According to ML-DFT-r2SCAN, amorphous germanium tellurium aluminum oxide (Ge$_{0.63}$Te$_{0.26}$Al$_{0.11}$O$_{1.945}$) (remark: a learned potential made the glass) has a dielectric constant κ (static) of 8.8.
At the ML-DFT-HSE06 level, Bi$_{2}$SeTi (space group P6$_{3}$/mmc, #194) shows an estimated energy band gap of 0.00 eV.